Surrogate-model predictions

We ran surrogate HSE06 on the Lu_Hf-Na_Hf complex in HfZrO4 (Pc) (an ordered alloy) and found that its complex binding energy with E_F at the conduction band's bottom is -0.43 eV.

We ran ML-hybrid DFT (HSE06) on a carbon interstitial paired with a vanadium interstitial in Si and found that its binding energy (positive if they attract) (C_i(0) + vanadium_i(+1) → C_i–vanadium_i(+1)) is 2.08 eV.

We ran surrogate HSE06 on a nearest-neighbor pair of an extra, interstitial hydrogen atom and gallium substituting for hafnium in hafnon (HfSiO4) and found that its binding energy for all-neutral constituents is 6.41 eV.

We ran estimated HSE06 on Cu on Hf's site next to Ta on Hf's site in monoclinic HfO2 and found that its energy released by the reaction Cu_Hf(-3) + Ta_Hf(+1) → Cu_Hf–Ta_Hf(-2) is 0.99 eV.

We ran ML-HSE06 on a missing Ga atom adjacent to interstitial vanadium in hexagonal gallium nitride and found that its binding energy for neutral pair from neutral constituents (positive = bound) is 7.29 eV.

We ran surrogate HSE06 on the As_Al-Ca_Al complex in wurtzite AlN and found that its association energy for As_Al(+2) + Ca_Al(-1) → As_Al–Ca_Al(+1) is 1.3 eV.

When O substituting for Si as a nearest neighbour of S occupying one C site in 3C-SiC is calculated with ML-estimated HSE06, the binding energy (positive if they attract) (between neutral defects) is 2.47 eV.

We ran ML-HSE06 on the nearest-neighbour configuration of the Sn_Al substitutional defect and In at a site normally held by Al in α-Al2O3 (R-3c) and found that its binding energy of the pair in charge state -3 is 0.1 eV.

When Ta at a site normally held by Ga in the first coordination shell of a single Mo atom replacing Ga in zinc-blende GaAs (F-43m) is calculated with ML-estimated HSE06, the binding energy (positive if they attract) (Mo_Ga(0) + Ta_Ga(0) → Mo_Ga–Ta_Ga(0)) is 0.4 eV.

When the nearest-neighbour configuration of the Si_W substitutional defect and the S-on-W substitution in tungstenite (WS2) (P63/mmc) is calculated with ML-estimated HSE06, the binding energy (positive if they attract) (S_W(0) + Si_W(0) → S_W–Si_W(0)) is 0.26 eV.

When the Be_B-Cl_N pair in bulk hexagonal BN is calculated with ML-estimated HSE06, the binding energy with the Fermi level at the conduction band's bottom is 0.91 eV.

When interstitial Co adjacent to a single Si atom replacing O in bixbyite In2O3 is calculated with surrogate HSE06, the E_B (neutral) is 1.43 eV.

When a complex of Ge at a Zr site and Si in place of one Zr atom in monoclinic ZrO2 is calculated with surrogate HSE06, the reaction energy gain for Ge_Zr(0) + Si_Zr(0) → Ge_Zr–Si_Zr(0) is 0.61 eV.

When C on Si's site next to Sc on Si's site in alpha-quartz SiO2 is calculated with ML-predicted HSE06, the binding energy when E_F lies at the conduction band's bottom is 0.4 eV.

When the N_P-Ta_Ga pair in zinc-blende GaP (F-43m) is calculated with ML-estimated HSE06, the energy lowering upon pairing, N_P(0) + Ta_Ga(0) → N_P–Ta_Ga(0) is 0.51 eV.

When Hf on Ge's site next to interstitial Li in quartz-type GeO2 is calculated with ML-HSE06, the binding energy for Hf_Ge(0) + Li_i(-1) → Hf_Ge–Li_i(-1) is 0.61 eV.

When one Al atom in place of a host Ti atom and a single Se atom replacing O side by side in rutile TiO2 is calculated with ML-predicted HSE06, the binding energy for all-neutral constituents is 0.96 eV.

When a complex of As occupying one Zn site and Sb occupying one Zn site at nearest-neighbour separation in wurtzite ZnO is calculated with surrogate HSE06, the binding energy of the complex formed via As_Zn(+1) + Sb_Zn(+2) → As_Zn–Sb_Zn(+3) is -0.59 eV.

When the Br_O-Sn_In complex in InGaZnO4 (P2/m) (an ordered alloy) is calculated with ML-predicted HSE06, the binding energy (positive if they attract) (between neutral defects) is -0.58 eV.

When the B_Ga-O_i complex in β-Ga2O3 is calculated with ML-estimated HSE06, the binding energy (positive if they attract) (Fermi level at the host's own trapped hole's level) is 0.94 eV.

When the nearest-neighbour pair of H at an interstitial site and substitutional Cl on the P site in zinc-blende InP is calculated with ML-HSE06, the pair binding energy (Cl_P(0) + H_i(+1) → Cl_P–H_i(+1)) is 1.07 eV.

We ran estimated HSE06 on a nearest-neighbor pair of La at a Si site and Cd substituting for Si in Si2N2O (Cmc21) and found that its binding energy for Cd_Si(0) + La_Si(0) → Cd_Si–La_Si(0) is 1.2 eV.

When the nearest-neighbour configuration of a single C interstitial and N at a site normally held by Ge in diamond-cubic Ge is calculated with ML-predicted HSE06, the binding energy (positive if they attract) (Fermi level at the conduction band's bottom) is 2.49 eV.

When Be on the Si sublattice adjacent to C at a site normally held by Si in zircon, ZrSiO4 is calculated with ML-HSE06, the reaction energy gain for Be_Si(-1) + C_Si(0) → Be_Si–C_Si(-1) is 0.58 eV.

When a nearest-neighbor pair of C replacing an O atom and B in place of one Mg atom in periclase (MgO) is calculated with ML-estimated HSE06, the binding energy evaluated at the conduction band's bottom is 2.34 eV.

When Br on C's site next to Te on C's site in cubic diamond (C) is calculated with ML-estimated HSE06, the complex binding energy with E_F at the valence band's top is -4.42 eV.